At the ML-r2SCAN+rVV10 level, Tl(0001) on NaTaO3(120) (orthorhombic perovskite structure) (remark: this method failed a lab check) shows a work of separation W_sep of 0.31 J m-2. At the ML-r2SCAN+rVV10 level, a film of Ru(0001) on WSi2(110) (remark: this method failed a lab check) shows a work of separation W_sep of 5.19 J m-2. According to ML-r2SCAN+rVV10, a film of V(110) on YPO4(100) (remark: this method failed a lab check) has a work of separation W_sep of 1.26 J m-2. According to ML-r2SCAN+rVV10, Al3Sc(111) on SiO2(111) (α-cristobalite structure) (remark: this method failed a lab check) has a work of separation W_sep of 0.79 J m-2. According to ML-r2SCAN+rVV10, a film of CoAl(110) on TiN(110) (remark: this method failed a lab check) has a work of separation W_sep of 3.15 J m-2. At the ML-r2SCAN+rVV10 level, Ga(010) on MgSiN2(100) (β-NaFeO2 structure) (remark: this method failed a lab check) shows a work of separation W_sep of 1.82 J m-2. According to ML-r2SCAN+rVV10, a film of CuAu(101) on TiC(110) (remark: this method failed a lab check) has a work of separation W_sep of 3.09 J m-2. According to ML-r2SCAN+rVV10, a film of Re(0001) on TiAl-terminated Ti3AlC(111) (remark: this method failed a lab check) has a work of separation W_sep of 5.43 J m-2. At the ML-r2SCAN+rVV10 level, Cu(111) on HfSi2(101) (C49 structure) (remark: this method failed a lab check) shows a work of separation W_sep of 2.98 J m-2. According to ML-r2SCAN+rVV10, a film of Co(0001) on Mo5Si3(101) (remark: this method failed a lab check) has a work of separation W_sep of 4.25 J m-2. At the ML-r2SCAN+rVV10 level, a film of Pb(111) on RuO2(110) (remark: this method failed a lab check) shows a work of separation W_sep of 1.51 J m-2. According to ML-r2SCAN+rVV10, a film of Cu3Au(111) on ThO2(110) (remark: this method failed a lab check) has a work of separation W_sep of 0.94 J m-2. According to ML-r2SCAN+rVV10, Tl(0001) on TaN-ended Ta2N(−12−11) (ε-Fe2N structure) (remark: this method failed a lab check) has a work of separation W_sep of 1.76 J m-2. According to ML-r2SCAN+rVV10, a film of Fe(110) on BaF2(111) (remark: this method failed a lab check) has a work of separation W_sep of 0.64 J m-2. According to ML-r2SCAN+rVV10, a film of Ni(111) on VN(001) (remark: this method failed a lab check) has a work of separation W_sep of 2.58 J m-2. At the ML-r2SCAN+rVV10 level, a film of Fe(110) on WC-terminated W2C(110) (remark: this method failed a lab check) shows a work of separation W_sep of 4.54 J m-2.